Output of a DFT surrogate for possibly hypothetical materials (not calculations):

K2MgHF3 (Immm) by ML-DFT (r2SCAN) => static ε$_r$ 6.52
Ac$_2$TiO$_5$ (Cmcm) by ML-hybrid DFT (HSE06) => static ε$_r$ 22.2
Cs2TbAs2Cl2F13 (C2/c) by ML-r2SCAN+rVV10 and HSE06 => static ε$_r$ 5.57
NbSeI (R3m) by ML-r2SCAN+rVV10 and HSE06 => static ε$_r$ 10.3
NiMnO$_2$F$_2$ (P2/c) by ML-r2SCAN+U and HSE06 => static ε$_r$ 8.9
MgSiP$_2$ (P2$_1$/c) by ML-DFT (r2SCAN) => static ε$_r$ 10.5
SrGa$_2$O$_4$ (P2$_1$) by ML-r2SCAN+rVV10 => static ε$_r$ 9.6
FePaSi$_2$O$_8$ (I-4m2) by ML-r2SCAN+U and HSE06 => static ε$_r$ 20.0
AlNbO4 (Pnc2) by ML-DFT (r2SCAN) => static ε$_r$ 21.7
ZnBeS2 (Pna21) by ML-r2SCAN and r2SCAN+rVV10 => static ε$_r$ 7.9
CsGdO$_2$ (R-3m) by ML-DFT (r2SCAN) => static ε$_r$ 19.4
MgMnS$_2$ (I-42d) by ML-r2SCAN, with PBEsol+U's ε∞ => static ε$_r$ 7.3
Tl3V5O14 (P31m) by ML-r2SCANh => static ε$_r$ 24.0
Ba4Ca2TlFe9O19 (Cmc21) by ML-r2SCAN+U and HSE06 => static ε$_r$ 16.9
CdCaZnF$_6$ (C2/c) by ML-DFT (r2SCAN) => static ε$_r$ 7.4
LaBi$_3$V$_4$O$_{16}$ (P-1) by ML-DFT (r2SCAN) => static ε$_r$ 35.5
LiH$_2$PaO$_4$ (Pna2$_1$) by ML-DFT (r2SCAN) => static ε$_r$ 12.9
Mn(BH$_4$)$_2$ (P-4n2) by ML-r2SCAN and HSE06 => static ε$_r$ 5.15
RbYSiS4 (P212121) by ML-r2SCAN and r2SCAN+rVV10 => static ε$_r$ 8.9
Ca2AlGaBr10 (P-1) by ML-DFT (r2SCAN) => static ε$_r$ 5.53
ZnHfTeO6 (P-31c) by ML-DFT (r2SCAN) => static ε$_r$ 17.9
C$_9$H$_{15}$NO$_8$ (P2$_1$) by ML-DFT (r2SCAN) => static ε$_r$ 4.25
BaCaMg2Sn2 (P4/nmm) by ML-DFT (r2SCAN) => static ε$_r$ 25.6
DyAlFeRuWO$_{10}$ (Cm) by ML-hybrid DFT (HSE06) => static ε$_r$ 29.8